Rough figures, taken from calculations and perturbed at random

Crystal  Symmetry  Case  Functional  Result
wurtzite GaN  P63mc  Zn-on-Ga substitution and a single Mn atom replacing Ga side by side  approximate HSE06  0/-1 level relative to the VBM 1.34 eV
HfZrO4  Pc  La in place of one Zr atom next to Sr on the Hf site, an ordered alloy  approximate HSE06  binding energy evaluated at the conduction band's bottom -0.1 eV
silicon  -  Se_Si substitutional defect and the Te_Si substitutional defect on neighbouring sites  approximate HSE06  binding energy of the neutral pair 1.73 eV
corundum (Al2O3)  -  Mg_Al-Zn_Al complex  approximate HSE06  binding energy with the Fermi level at mid-gap -0.58 eV